Machine-learning estimates, not calculations

ML-HSE06 gives the B_N-Cr_i pair in bulk hexagonal BN a charge-neutral pair binding energy of 4.72 eV. ML-estimated HSE06 gives a substitutional cadmium impurity at the aluminum site paired with an interstitial vanadium atom in wurtzite AlN (space group P6_3mc, #186) a binding energy Eb for (Cd_Al–vanadium_i)• formed from Cd_Al′ + vanadium_i•• (positive means attraction) of 1.49 eV. ML-predicted HSE06 predicts that the Y monovacancy next to Zn occupying one Y site in bixbyite Y2O3 has a binding energy of the complex formed via Zn_Y(-1) + v_Y(0) → Zn_Y–v_Y(-1) of 0.9 eV. ML-estimated HSE06 predicts that a complex of W occupying one Hf site and W on the Hf sublattice at nearest-neighbour separation in m-HfO2 has a binding energy of the pair in charge state +4 of -0.59 eV. surrogate HSE06 gives Pt on Si's site next to Si on C's site in 4H-SiC (space group P63mc) a reaction energy gain for Pt_Si(0) + Si_C(0) → Pt_Si–Si_C(0) of 1.33 eV. estimated HSE06 predicts that Bi interstitial in charge state +1 in GaAs (zinc-blende) has a migration barrier of 1.04 eV. ML-predicted HSE06 gives the 1NN complex of a single Sc atom replacing Al with B occupying one Al site in alpha-Al2O3 (space group R-3c) a binding energy (positive if they attract) (B_Al(0) + Sc_Al(0) → B_Al–Sc_Al(0)) of 0.33 eV. ML-predicted HSE06 predicts that a complex of substitutional Ag on the Ga sublattice and F replacing an O atom in monoclinic Ga2O3 has a binding energy of the pair in charge state -1 of 1.5 eV. surrogate HSE06 gives the 1NN complex of an extra Cl atom between lattice sites with Br on the Ge sublattice in diamond-cubic Ge (space group Fd-3m) (remark: shallow levels aren't counted) a ε(+1/0) − E_V of 0.45 eV. ML-HSE06 predicts that N in place of one Ga atom paired with a H atom at an interstitial site in wurtzite GaN (remark: shallow levels aren't counted) has a ε(0/-1) − E_V of 3.02 eV.